Surrogate-model predictions

Q: What does ML-predicted HSE06 give for a nearest-neighbor pair of a Sc atom occupying a Hf site and Mo substituting for Hf in polar orthorhombic HfO2 in Pca21?
A: The charge-conserving binding energy for Mo_Hf(-3) + Sc_Hf(-1) → Mo_Hf–Sc_Hf(-4) is -0.31 eV.

Q: What does ML-estimated HSE06 give for the nearest-neighbour configuration of P at a site normally held by Al and Na substituting for Al in θ-Al2O3?
A: The binding energy (positive if they attract) (Fermi level at mid-gap) is 2.37 eV.

Q: What does surrogate HSE06 give for Be at a Si site paired with Li on the C site in 4H-SiC?
A: The binding energy for Be_Si(-1) + Li_C(0) → Be_Si–Li_C(-1) is 2.67 eV.